Estimates from a network trained on simulations for materials that may not exist (not calculations).

Calculations on Be replacing B (Be$_{\mathrm{B}}$) in MgRa$_{2}$B$_{6}$O$_{12}$ in R-3, No. 148 with ML-r²SCAN with HSE06 band edges (remark: further charges may be stable) yield a (1+/0) defect level above the top of the valence band of 0.69 eV.
With ML-DFT-HSE06, we obtain for Sn replacing In (Sn$_{\mathrm{In}}$) in InBa$_{11}$Sb$_{9}$ in Iba2, No. 45 (remark: further charges may be stable) a (1+/0) defect level above the top of the valence band of 0.78 eV.
With ML-r²SCAN with HSE06 band edges, we obtain for W on Ta's site in Li3TaO4 in C2/c (remark: further charges may be stable) a (1+/0) defect level above the top of the valence band of 4.30 eV.
Calculations on Sr on Ag's site in AgCuHgSiSe4 in I-4 with ML-DFT-HSE06 (remark: further charges may be stable) yield a (1+/0) defect level above the top of the valence band of 0.81 eV.
Calculations on As on Ge's site in ZnAl2GeN4 in I-42m with ML-DFT-HSE06 (remark: further charges may be stable) yield a (1+/0) defect level above the top of the valence band of 3.71 eV.
Calculations on O vacancy in AlPO3 in P-31m with ML-r²SCAN with HSE06 band edges (remark: further charges may be stable) yield a (1+/0) defect level above the top of the valence band of 1.73 eV.
Calculations on Mn on Zr's site in Ba2ZrTiO6 in Fm-3m with ML-DFT-HSE06 (remark: further charges may be stable) yield a (1+/0) defect level above the top of the valence band of 0.59 eV.
Calculations on Ca replacing Ge (Ca$_{\mathrm{Ge}}$) in MgBa$_{2}$Ge$_{2}$Se$_{7}$ in P-3, No. 147 with ML-DFT-HSE06 (remark: further charges may be stable) yield a (1+/0) defect level above the top of the valence band of 0.57 eV.
Calculations on O replacing F (O$_{\mathrm{F}}$) in lithium hexafluorotantalate (LiTaF$_{6}$) in R-3, No. 148 with ML-r²SCAN with HSE06 band edges (remark: further charges may be stable) yield a (1+/0) defect level above the top of the valence band of 2.15 eV.
Calculations on N replacing O (N$_{\mathrm{O}}$) in calcium molybdate (CaMoO$_{4}$) in I4$_{1}$/a, No. 88 with ML-r²SCAN with HSE06 band edges (remark: further charges may be stable) yield a (1+/0) defect level above the top of the valence band of 1.96 eV.
With ML-DFT-HSE06, we obtain for a Se antisite on the Zn site (Se$_{\mathrm{Zn}}$) in Zn$_{4}$SeS$_{3}$ in Ima2, No. 46 (remark: further charges may be stable) a (1+/0) defect level above the top of the valence band of 0.68 eV.
With ML-DFT-HSE06, we obtain for a Se antisite on the Pb site (Se$_{\mathrm{Pb}}$) in Pb$_{4}$CaSe$_{5}$ in I4/mmm, No. 139 (remark: further charges may be stable) a (1+/0) defect level above the top of the valence band of 0.08 eV.
With ML-DD-RSH-CAM, we obtain for a vacancy on the O sublattice (V$_{\mathrm{O}}$) in zinc metatitanate (ZnTiO$_{3}$) in R-3, No. 148 (remark: further charges may be stable) a (1+/0) defect level above the top of the valence band of 4.12 eV.
Calculations on Ba vacancy in Ba2CdO2I2 in C2/m with ML-DD-RSH-CAM (remark: further charges may be stable) yield a (1+/0) defect level above the top of the valence band of 1.27 eV.
Calculations on As replacing Si (As$_{\mathrm{Si}}$) in silicon carbide (SiC) in P3m1, No. 156 with ML-r²SCAN with HSE06 band edges (remark: further charges may be stable) yield a (1+/0) defect level above the top of the valence band of 2.73 eV.
With ML-r²SCAN with HSE06 band edges, we obtain for F replacing O (F$_{\mathrm{O}}$) in stillwellite-type BaBAsO$_{5}$ (remark: further charges may be stable) a (1+/0) defect level above the top of the valence band of 3.23 eV.
Calculations on a vacancy on the O sublattice (V$_{\mathrm{O}}$) in BaMo$_{4}$O$_{16}$As$_{2}$ in Pmn2$_{1}$, No. 31 with ML-DFT-HSE06 (remark: further charges may be stable) yield a (1+/0) defect level above the top of the valence band of 2.47 eV.
Calculations on interstitial Cu in Pd3C2S8 in P-3m1 with ML-DD-RSH-CAM (remark: further charges may be stable) yield a (1+/0) defect level above the top of the valence band of 2.13 eV.
Calculations on Cl replacing O (Cl$_{\mathrm{O}}$) in lanthanum copper oxyselenide (LaCuOSe) in P4/nmm, No. 129 with ML-r²SCAN with HSE06 band edges (remark: further charges may be stable) yield a (1+/0) defect level above the top of the valence band of 2.45 eV.
Calculations on a vacancy on the O sublattice (V$_{\mathrm{O}}$) in TiInSbO$_{6}$ in P-31c, No. 163 with ML-r²SCAN with HSE06 band edges (remark: further charges may be stable) yield a (1+/0) defect level above the top of the valence band of 2.70 eV.
Calculations on a vacancy on the Sn sublattice (V$_{\mathrm{Sn}}$) in SnAg$_{2}$Te$_{2}$S in Cmc2$_{1}$, No. 36 with ML-DFT-HSE06 (remark: further charges may be stable) yield a (1+/0) defect level above the top of the valence band of 0.11 eV.
Calculations on H in an interstitial position (H$_{\mathrm{i}}$) in BiSr$_{3}$N in Pm-3m, No. 221 with ML-DFT-HSE06 (remark: further charges may be stable) yield a (1+/0) defect level above the top of the valence band of 0.92 eV.
Calculations on In replacing Cd (In$_{\mathrm{Cd}}$) in Cd$_{2}$B$_{11}$RuC$_{18}$N$_{15}$ in P2$_{1}$, No. 4 with ML-r²SCAN with HSE06 band edges (remark: further charges may be stable) yield a (1+/0) defect level above the top of the valence band of 1.02 eV.
With ML-DFT-HSE06, we obtain for F on Se's site in Ag2MgSiSe4 in Pmn21 (remark: further charges may be stable) a (1+/0) defect level above the top of the valence band of 1.45 eV.
Calculations on H in an interstitial position (H$_{\mathrm{i}}$) in InCdPS in I2$_{1}$2$_{1}$2$_{1}$, No. 24 with ML-DFT-HSE06 (remark: further charges may be stable) yield a (1+/0) defect level above the top of the valence band of 1.55 eV.
With ML-DFT-HSE06, we obtain for Ge vacancy in Mg6Co2Ge6As13P3 in P-1 (remark: further charges may be stable) a (1+/0) defect level above the top of the valence band of 0.36 eV.
With ML-DFT-HSE06, we obtain for Tb on Sn's site in SnSeS in P3m1 (remark: further charges may be stable; 4f levels left out) a (1+/0) defect level above the top of the valence band of 0.25 eV.
Calculations on interstitial B (B$_{\mathrm{i}}$) in ScInB$_{2}$O$_{6}$ in R-3, No. 148 with ML-r²SCAN+rVV10 with HSE06 band edges (remark: further charges may be stable) yield a (1+/0) defect level above the top of the valence band of 4.61 eV.
Calculations on interstitial N (N$_{\mathrm{i}}$) in TiCaN$_{2}$ in Cc, No. 9 with ML-DFT-HSE06 (remark: further charges may be stable) yield a (1+/0) defect level above the top of the valence band of 0.88 eV.
With ML-DD-RSH-CAM, we obtain for a vacancy on the O sublattice (V$_{\mathrm{O}}$) in AlScSr$_{2}$O$_{5}$ in Ima2, No. 46 (remark: further charges may be stable) a (1+/0) defect level above the top of the valence band of 5.36 eV.
Calculations on Nb replacing Po (Nb$_{\mathrm{Po}}$) in NdKPo$_{2}$ in R-3m, No. 166 with ML-r²SCAN+rVV10 with HSE06 band edges (remark: further charges may be stable; 4f levels left out) yield a (1+/0) defect level above the top of the valence band of 0.51 eV.
With ML-DD-RSH-CAM, we obtain for Sb on Te's site in CsAg5Te3 in P42/mnm (remark: further charges may be stable) a (1+/0) defect level above the top of the valence band of 0.01 eV.